crystal; symmetry; theory; electron mass (along c) [m_e]
Sn2GaAlS5; Cmc2_1; ML-r2SCAN+rVV10; 0.61
Bi7SbC3N21; P2_1; ML-r2SCAN+rVV10; 1.93
CdSO4; Pmn21; ML-r2SCAN; 0.44
PbSnNa2Cl6; R3; ML-r2SCAN+rVV10; 1.34
InAgCaS3; Cmcm; ML-r2SCAN; 0.254
MoZrTl2O8; Cmmm; ML-r2SCAN; 0.43
TiPoO4; Pc; ML-r2SCAN; 1.15
La2RaGeO5; P4/mbm; ML-r2SCAN; 0.82
AcBO3; Pnma; ML-r2SCAN; 0.57
RaBaH3F; P-1; ML-r2SCAN; 0.62
Cr4SrCu2S8; C2/c; ML-r2SCAN; 1.35
GaVMg2O5; Pna2_1; ML-r2SCAN+U; 7.2
Nb2TaRbO8; Cmcm; ML-r2SCAN+rVV10; 1.47
BiIn3Te6; Pmn21; ML-r2SCAN+rVV10; 0.58
C5H8BrNO3; Pm; ML-r2SCAN+rVV10; 4.3
LaNa2IO6; R-3; ML-r2SCAN; 0.79
InPSe2S2; C2/m; ML-r2SCAN+rVV10; 0.73
BaLa2BeS5; I4/mcm; ML-r2SCAN; 0.81
MnGe2MoPbWO12; P-1; ML-r2SCAN; 6.5
PuCaO4; R-3m; ML-r2SCAN+U; 5.7
Rb4SiGeP4; Ibam; ML-r2SCAN+rVV10; 0.99
K6InI3N10; Pnma; ML-r2SCAN; 1.52
Ag3Y2CsTe5; Cmcm; ML-r2SCAN+rVV10; 1.11
Na2TeO4; Pbcn; ML-r2SCAN; 0.48
MgSO4; Pmn21; ML-r2SCAN; 0.51
IrBr; Cmcm; ML-r2SCAN+rVV10; 0.74
Zn2CaO3; Pc; ML-r2SCAN; 0.31
Rb2PdS2; Immm; ML-r2SCAN+rVV10; 11.5
CoSnVO6; P4_2nm; ML-r2SCAN+U; 2.36
Rb3Na3MgBr8; R-3m; ML-r2SCAN+rVV10; 0.39
BaLi2Cl4; Pmm2; ML-r2SCAN+rVV10; 0.96
AlLiCs2Sb2; P2; ML-r2SCAN+rVV10; 0.60